Machine-learning estimates, not calculations

tetragonal ZrH$_2$(101) on top of half-Heusler DyNiSb(110)
functional: ML-predicted r²SCAN+rVV10
remark: this method failed a lab check: work of separation
work of separation: 1.82 J/m²

C2/m BaBiO3(111) on Fm-3m LiI(110)
functional: ML-predicted r²SCAN+rVV10
work of separation: 0.74 J/m²

Cmcm HfSi2(021) on Fm-3m Ir(100)
functional: ML-predicted r²SCAN+rVV10
work of separation: 5.17 J/m²

pyrochlore La$_2$Sn$_2$O$_7$(100) on top of cubic Cu$_3$TaS$_4$(100)
functional: ML-predicted r²SCAN+rVV10
work of separation: 1.34 J/m²

rhombohedral Zr$_3$O(11$\bar{2}$3) on top of cubic DyH$_2$(111)
functional: ML-predicted r²SCAN+rVV10
work of separation: 2.02 J/m²

orthorhombic Ta$_5$B$_6$(010) on top of cubic KBr(100)
functional: ML-predicted r²SCAN+rVV10
remark: this method failed a lab check: work of separation
work of separation: 0.46 J/m²

tetragonal ZrAl$_3$(101) on top of trigonal Te(10$\bar{1}$0)
functional: ML-predicted r²SCAN+rVV10
remark: this method failed a lab check: work of separation
work of separation: 1.76 J/m²

A15 Nb$_3$Te(110) on top of hexagonal MgB$_2$(10$\bar{1}$1)
functional: ML-predicted r²SCAN+rVV10
work of separation: 4.1 J/m²

Fm-3m PmPo(100) on I-43m Ca4Al6O13(100)
functional: ML-predicted r²SCAN+rVV10
remark: this method failed a lab check: work of separation
work of separation: 1.03 J/m²

P4/nmm CaHCl(001) on Fm-3m PbS(100)
functional: ML-predicted r²SCAN+rVV10
work of separation: 0.21 J/m²

MAX-phase Ti$_2$AlN(0001) on top of orthorhombic SnS(100)
functional: ML-predicted r²SCAN+rVV10
remark: this method failed a lab check: work of separation
work of separation: 3.06 J/m²

γ′-Cu$_3$Al(100) on top of orthorhombic BaCO$_3$(100)
functional: ML-predicted r²SCAN+rVV10
remark: this method failed a lab check: work of separation
work of separation: 0.68 J/m²